Compound & Space group & System & Functional & E$_{vac}$ − E$_{F}$ [eV] \\
\hline
Tl$_{2}$In$_{15}$Pd$_{7}$Au$_{7}$ & P4$_{2}$/mcm, tetragonal & (100) face & ML-r²SCAN & 4.31 \\
Ir$_{6}$Sn$_{5}$B$_{2}$ & P$\bar{6}$2m, hexagonal & (10$\bar{1}$0) face & ML-r²SCAN & 4.64 \\
Sr$_{7}$LaBi$_{6}$Br$_{2}$ & I$\bar{4}$2m, tetragonal & (102) face & ML-r2SCAN+rVV10 & 3.48 \\
SrW$_{5}$Si$_{3}$ & P4/nmm, tetragonal & (101) face & ML-r²SCAN & 3.88 \\
TiMo$_{2}$Sn & Ama2, orthorhombic & (120) face & ML-r²SCAN & 4.09 \\
Ti$_{7}$In$_{16}$Sb & P6/mmm, hexagonal & (11$\bar{2}$2) face & ML-r²SCAN & 4.14 \\
CaMg$_{6}$Sc$_{6}$VRh$_{4}$ & P$\bar{1}$, triclinic & (110) face & ML-r²SCAN & 3.17 \\
Na$_{2}$ZnSi & P6$_{3}$/mmc, hexagonal & (0001) face & ML-r2SCAN+rVV10 & 1.72 \\
Mg$_{4}$Be$_{2}$Zn$_{2}$Si & I4mm, tetragonal & (110) face & ML-r²SCAN & 3.93 \\
TiZr2S & P42/n & (101) surface & ML-r²SCAN & 3.43 \\
Ti$_{2}$Ga$_{4}$C$_{5}$ & R$\bar{3}$m, rhombohedral & (0001) face & ML-r²SCAN & 4.06 \\
Zr2Ba & Pnma & (010) surface & ML-r²SCAN & 2.45 \\